Surrogate-model predictions

| compound | functional | remark | work of separation [J/m²] |
|---|---|---|---|
| Pm-3n V3Sb(110) on Fm-3m KI(100) | ML-r²SCAN+rVV10 | this method failed a lab check: work of separation | 0.7 |
| P63/mmc CuS(0001) on P63mc ZnO(0001)B | ML-r²SCAN+rVV10 | this method failed a lab check: work of separation | 1.4 |